This document contains no calculations or measurements, only machine-learned estimates of what each named method would give. Some random noise has been added.

The binding energy for a defect pair in germanium with a substitutional Te atom next to the Na_i defect (remark: all defects neutral), according to estimated HSE06, is 0.4 eV.
With exchange and correlation described by estimated HSE06, the pair stabilization energy (energy saved by combining two neutral defects into a neutral complex) for the Li interstitial as a nearest neighbour of P substituting for Ge in germanium is 0.4 eV.
The pair binding energy (neutral charge states, negative if unbound) obtained with estimated HSE06 for a pair of adjacent defects in germanium comprising a single Ta interstitial and Cu substituting for Ge is about 2.23 eV.
[estimated HSE06] The defect binding energy (pair and separate parts all uncharged, positive means bound) for the Au_Ge substitutional defect as a nearest neighbour of Pt occupying one Ge site in SiGe, ordered as zinc blende (the real alloy is random) is 0.2 eV.
Estimated HSE06 | a dopant-vacancy complex of composition S2GaV in Ge (Fd-3m) | total binding energy (energy released on assembling the neutral cluster from isolated neutral defects) | 5.1 eV
The pair binding energy (energy of the isolated neutral defects minus that of the neutral pair) for SiGe (F-43m) with Ta at a site normally held by Si sitting right next to an extra Nb atom between lattice sites, according to estimated HSE06, is 1.59 eV.
